# Values estimated by a neural network for materials that may not exist (not calculations)

1. GaP0.5As0.5/Ga0.5625Al0.4375As interface on GaAs(001): ML-HSE06 + SOC predicted bandgap of Al0.4375Ga0.5625As 1.91 eV
2. InP0.3125As0.6875/AlSb0.75As0.25 interface on InP(001): ML-HSE06 + SOC predicted bandgap of AlAs0.25Sb0.75 1.27 eV
3. Al0.0625Ga0.9375As0.25P0.75/Al0.875In0.125P interface on In0.5625Al0.4375P(001): ML-HSE06 + SOC predicted bandgap of In0.125Al0.875P 1.88 eV
4. ZnSe/In0.4375Al0.125Ga0.4375P interface on GaAs(001): ML-HSE06 + SOC predicted bandgap of In0.4375Al0.125Ga0.4375P 2.16 eV
5. Ga0.5625In0.4375As/GaSb0.25As0.75 interface on InP(110): ML-HSE06 + SOC predicted bandgap of GaAs0.75Sb0.25 0.529 eV
6. In0.9375Al0.0625As0.9375Sb0.0625/GaSb interface on GaAs(110): ML-HSE06 + SOC predicted bandgap of GaSb 0.448 eV
7. Al0.0625Ga0.9375As0.5P0.5/Al0.8125Ga0.1875As0.125Sb0.875 on InP(001): ML-HSE06 + SOC predicted bandgap of Al0.8125Ga0.1875As0.125Sb0.875 1.11 eV
8. AlSb/In0.6875Al0.3125As0.75Sb0.25 interface on In0.25Al0.75Sb(001): ML-HSE06 + SOC predicted bandgap of In0.6875Al0.3125As0.75Sb0.25 0.375 eV
9. GaAs/Mg0.75Cd0.25S interface on GaAs(001): ML-HSE06 + SOC predicted bandgap of Cd0.25Mg0.75S 3.72 eV
10. Ga0.9375In0.0625As/AlSb0.375P0.625 interface on InP(110): ML-HSE06 + SOC predicted bandgap of AlP0.625Sb0.375 1.35 eV
11. AlP0.0625As0.9375/In0.25Al0.75As0.75P0.25 interface on GaAs(001): ML-HSE06 + SOC predicted bandgap of In0.25Al0.75As0.75P0.25 1.90 eV
12. In0.4375Al0.5625As0.25Sb0.75/Ga0.9375In0.0625Sb interface on In0.75Al0.25As(001): ML-HSE06 + SOC predicted bandgap of In0.0625Ga0.9375Sb 0.568 eV